Task: estimate the ML-HSE06 result for the (102) facet of cesium silver telluride (CsAgTe) (No. 129) (from the bulk band edges).
Answer: ionization energy 3.97 eV

Task: estimate the ML-r2SCAN+rVV10 with HSE06 band edges result for cubic SrF2 (110)/rosiaite-type PbSb2O6 (10-11).
Answer: valence offset (film less substrate) -2.77 eV

Q: What does an ML model of a learned potential give for a-Si31.9Y1.7O66.4?
A: The density is 2.30 g/cm³.

Task: estimate the ML-r2SCAN+rVV10 result for HoC2O4N4H6 (No. 7).
Answer: hole mass 9.0 m_e